Estimates from a network trained on simulations:

- tetragonal CuPt3Ni2 in #123: ML-r2SCAN meta-GGA reflectance at 550 nm 67.0 %
- orthorhombic Sn7Ag6Zn10Ba2 in #24: ML-r2SCAN meta-GGA reflectance at 550 nm 68.5 %